Q: What does ML-r2SCAN with HSE06 band edges give for S on N's site in ZnWN2 [P63/mmc] (remark: further charges may be stable)?
A: The charge-state transition level (0/−) referenced to the VBM is 0.94 eV.

Q: What does ML-RPBE give for the Er₂TeS₂(112) surface [Immm, orthorhombic]?
A: The adsorption energy of atomic nitrogen at the GGA-RPBE level is 1.39 eV.

Task: estimate the ML-r2SCAN+rVV10 result for cubic TiN(100)/CsCl-type TmTl(100), lattice match 3 (remark: this method failed a lab check).
Answer: work of separation 2.34 J m⁻²

Q: What does ML-r2SCAN+rVV10 with HSE06 band edges give for Pt(111)/MgTiO₃(0001)?
A: The Schottky barrier Φn is 3.32 eV.

Q: What does ML-r2SCAN+rVV10 with HSE06 band edges give for the Rh(110)–single-layer PtTe₂ interface (remark: this method failed a lab check)?
A: The Schottky barrier Φn is 1.03 eV.

Q: What does ML-RPBE give for the Ga₂Ni₇Ca₃(112̄0) surface [R3̄m, rhombohedral]?
A: The adsorption energy of atomic nitrogen at the GGA-RPBE level is -0.72 eV.

Q: What does ML-r2SCAN meta-GGA give for the W₃Sb₂O₁₂(101̄2) surface [P3̄m1, trigonal]?
A: The valence band maximum below the vacuum level is 7.48 eV.

Task: estimate the ML-HSE06 with spin–orbit coupling result for the AlₓGa₁₋ₓAs (x = 0.3125)/AlₓGa₁₋ₓSb (x = 0.5625) heterojunction on a (001) AlAs₀.₆₂₅Sb₀.₃₇₅ substrate (remark: this method failed a lab check).
Answer: hole barrier from Al₀.₃₁₂₅Ga₀.₆₈₇₅As into Al₀.₅₆₂₅Ga₀.₄₃₇₅Sb -0.68 eV

Q: What does ML-r2SCAN meta-GGA give for the Cu₅Ca₅As₃P₂(210) surface [F4̄3m, cubic]?
A: The surface energy is 0.89 J m⁻².

Q: What does ML-r2SCAN meta-GGA give for amorphous Fe50B34Ta8W8 (remark: a learned potential made the glass)?
A: The volumetric mass density is 9.72 g/cc.

Q: What does ML-r2SCAN meta-GGA give for AlPt₅CoGe [P4/mmm, tetragonal]?
A: The plasma frequency is 3.47 eV.

Q: What does ML-r2SCAN with HSE06 band edges give for a Sn-for-In substitution in In₂Cu₂SeS₃ [C2, monoclinic] (remark: further charges may be stable)?
A: The charge-state transition level (+/0) referenced to the VBM is 1.04 eV.